Estimated by a model fitted to DFT

[ML-estimated r2SCAN+rVV10] tetragonal AgLaOS(001) with a hexagonal PtSn(101̄0) overlayer (remark: this method failed a lab check: work of separation): interfacial work of separation = 1.42 J m⁻²
[ML-estimated r2SCAN+rVV10] tetragonal InGaAs₂(100) [zincblende (110)] with a tetragonal cadmium tin arsenide (100) overlayer: interfacial work of separation = 0.82 J m⁻²
[ML-estimated r2SCAN+rVV10] trigonal lanthanum oxysulfide (0001) with a cubic FeCo(110) overlayer (remark: this method failed a lab check: work of separation): interfacial work of separation = 1.21 J m⁻²
[ML-estimated r2SCAN+rVV10] I4/mcm Co2B(110) on P21/m Ir4Si5(001): interfacial work of separation = 5.06 J m⁻²
[ML-estimated r2SCAN+rVV10] tetragonal zinc fluoride (100) with a rutile iridium oxide (110) overlayer (remark: this method failed a lab check: work of separation): interfacial work of separation = 0.9 J m⁻²
[ML-estimated r2SCAN+rVV10] tetragonal strontium hydride chloride (001) with a fcc platinum(100) overlayer (remark: this method failed a lab check: work of separation): interfacial work of separation = 0.8 J m⁻²
[ML-estimated r2SCAN+rVV10] rhombohedral yttrium oxyfluoride (011̄2) with a monoclinic Gd₃BiO₃(001) overlayer: interfacial work of separation = 1 J m⁻²
[ML-estimated r2SCAN+rVV10] fcc copper(100) with a trigonal V₆C₅(0001) overlayer: interfacial work of separation = 4.02 J m⁻²
[ML-estimated r2SCAN+rVV10] cubic lead sulfide (111) with a tetragonal bismuth oxyselenide (101) overlayer: interfacial work of separation = 0.33 J m⁻²
[ML-estimated r2SCAN+rVV10] Imma Zn2SnO4(101) [spinel (111)] on P21/c Ba2TiO4(010): interfacial work of separation = 1.75 J m⁻²
[ML-estimated r2SCAN+rVV10] sodium oxide (110) covered by gold(111) (remark: this method failed a lab check: a work of adhesion's change between two substrates): interfacial work of separation = 0.91 J m⁻²
[ML-estimated r2SCAN+rVV10] bcc tungsten(110) with a cubic yttrium dihydride (111) overlayer: interfacial work of separation = 2.69 J m⁻²
[ML-estimated r2SCAN+rVV10] trigonal CuScS₂(112̄0) with a cubic LaPd₃(110) overlayer (remark: this method failed a lab check: work of separation): interfacial work of separation = 1.81 J m⁻²
[ML-estimated r2SCAN+rVV10] cubic cesium bromide (100) with a zinc-blende aluminum antimonide (100) overlayer: interfacial work of separation = 0.93 J m⁻²
[ML-estimated r2SCAN+rVV10] P-6m2 LiPd(10-10) on P-3m1 NiTe2(0001): interfacial work of separation = 1.84 J m⁻²
[ML-estimated r2SCAN+rVV10] molybdenum disilicide (101) covered by copper(001) (remark: this method has passed no lab check, and failed one on pairs that react): interfacial work of separation = 3.31 J m⁻²
[ML-estimated r2SCAN+rVV10] α-Mg₃Sb₂(101̄1) with an orthorhombic platinum digermanide (110) overlayer (remark: this method failed a lab check: work of separation): interfacial work of separation = 0.85 J m⁻²
[ML-estimated r2SCAN+rVV10] monoclinic Pd₇Se₂(101̄) with a cubic hafnium dodecaboride (100) overlayer: interfacial work of separation = 3.68 J m⁻²
[ML-estimated r2SCAN+rVV10] Cmce Ga(001) on I41/a SrZnF4(001) (remark: this method failed a lab check: work of separation): interfacial work of separation = 0.4 J m⁻²
[ML-estimated r2SCAN+rVV10] Fm-3m LaBi(100) on I-42m Zr3GeO8(101) (remark: this method failed a lab check: work of separation): interfacial work of separation = 1.76 J m⁻²
[ML-estimated r2SCAN+rVV10] ruthenium monosilicide (110) covered by platinum(001) (remark: this method has passed no lab check, and failed one on pairs that react): interfacial work of separation = 4.2 J m⁻²
[ML-estimated r2SCAN+rVV10] trigonal thulium oxysulfide (0001) with a rhombohedral antimony(0001) overlayer (remark: this method failed a lab check: work of separation): interfacial work of separation = 0.38 J m⁻²
[ML-estimated r2SCAN+rVV10] cubic lithium telluride (110) with a cubic gallium arsenide (110) overlayer: interfacial work of separation = 0.38 J m⁻²
[ML-estimated r2SCAN+rVV10] cubic MgRh₂O₄(100) with a half-Heusler ZrCoBi(100) overlayer: interfacial work of separation = 3.86 J m⁻²